Machine-learning estimates, not calculations

{"formula": "zinc-blende SiC", "case": "nearest-neighbor pair of a Cl atom occupying a C site and Al replacing a Si atom", "xc": "estimated HSE06", "binding energy of the pair in charge state +2 [eV]": 2.11}
{"formula": "HfO2", "sg": "Pca21", "case": "interstitial Mn next to interstitial N", "xc": "estimated HSE06", "binding energy (positive if they attract) (Fermi level at mid-gap) [eV]": 1}